{"compound": "amorphous Si47Ti31Hf22 oxide", "method": "ML-r2SCAN+rVV10", "remark": "a learned potential made the glass", "per-atom formation energy [eV per atom]": -3.21}
{"compound": "Hf2Cu3Co2Zn", "space_group": "Cm", "method": "ML-r2SCAN meta-GGA", "plasma energy [eV]": 2.99}
{"compound": "Pb2Hf7O16", "space_group": "R-3", "system": "temperature: 300", "method": "ML-r2SCAN meta-GGA", "κ_L (avg., isotopically pure, 300 K, r2SCAN-BTE) [W/m·K]": 2.23}
{"compound": "Sc5ZrRh4", "space_group": "P4/mmm", "method": "ML-r2SCAN meta-GGA", "electron-phonon resistivity at 300 K [uOhm cm]": 16.8}